crystal, symmetry, system, method, heat-capacity-weighted anharmonic phonon linewidth as a percentage of frequency
NbIn5CuAgMo2S14, No. 62, 300 K, ML-r²SCAN, 3.10